Estimates for ideal, clean interfaces

Crystal & Theory & Remark & Work of separation [J m-2] \\
\hline
LaAlO₃(112̄0) (R3̄c) on a ZnPtF₆(011̄2) (R3̄) substrate & ML-predicted r2SCAN+rVV10 & - & 1.15 \\
YGe(001) (Cmcm) on a Ti₂C(111) (Fd3̄m) substrate & ML-predicted r2SCAN+rVV10 & - & 2.81 \\
In(001) (I4/mmm) on a MnPt(101) (P4/mmm) substrate & ML-predicted r2SCAN+rVV10 & - & 2.09 \\
TbPO₄(110) (I4₁/amd) on a Cu₂CdSiS₄(110) (Pmn2₁) substrate & ML-predicted r2SCAN+rVV10 & - & 0.59 \\
Na(110) on CeO2(110) (fluorite structure) & ML-predicted r2SCAN+rVV10 & this method failed a lab check: a work of adhesion's change between two substrates & 1.2 \\
Pm-3m TiRe(100) on R-3 Ba2BiSbO6(01-12) & ML-predicted r2SCAN+rVV10 & this method failed a lab check: work of separation & 1.5 \\
P63mc ZnO(11-20) on P4/nmm TmOI(001) & ML-predicted r2SCAN+rVV10 & - & 0.46 \\
Ir(111) (Fm3̄m) on a HoTl(111) (Pm3̄m) substrate & ML-predicted r2SCAN+rVV10 & - & 3.73 \\
P4mm BaTiO3(100) on P4/nmm AgLaOS(102) & ML-predicted r2SCAN+rVV10 & - & 1.58 \\
P-3m1 SnS2(0001) on Fm-3m Na2Te(111) & ML-predicted r2SCAN+rVV10 & - & 0.28 \\
LaCuOS(001) (P4/nmm) on a LiI(100) (Fm3̄m) substrate & ML-predicted r2SCAN+rVV10 & - & 0.81 \\
YSF(0001) (P6₃/mmc) on a Ba₂NF(0001) (R3̄m) substrate & ML-predicted r2SCAN+rVV10 & - & 1.32 \\
Li₂AgSb(100) (F4̄3m) on a RbCl(100) (Fm3̄m) substrate & ML-predicted r2SCAN+rVV10 & - & 0.49 \\
Pnnm PtGe2(101) on Fm-3m BaO(100) & ML-predicted r2SCAN+rVV10 & this method failed a lab check: work of separation & 1.12 \\
Zr(0001) on C(110) (diamond structure) & ML-predicted r2SCAN+rVV10 & this method failed its lab check & 5.66 \\
ScPt₃(111) (Pm3̄m) on a MoO₂(100) (P4₂/mnm) substrate & ML-predicted r2SCAN+rVV10 & - & 2.11 \\